Machine-learning estimates, not calculations

| Compound | Symmetry | System | Method | Result |
|---|---|---|---|---|
| wurtzite GaN | #186 | Mn<sub>i</sub>–V<sub>Ga</sub> | ML-HSE06 | binding energy of the complex for (V<sub>Ga</sub>–Mn<sub>i</sub>)<sup>••</sup> formed from V<sub>Ga</sub><sup>×</sup> + Mn<sub>i</sub><sup>••</sup> (> 0 is attractive) 3.89 eV |
| monoclinic ZrO2 | P21/c | Li on Zr's site next to S on O's site | ML-estimated HSE06 | binding energy of the complex for (Li<sub>Zr</sub>–S<sub>O</sub>)<sup>•</sup> formed from Li<sub>Zr</sub>′ + S<sub>O</sub><sup>••</sup> (> 0 is attractive) 4.27 eV |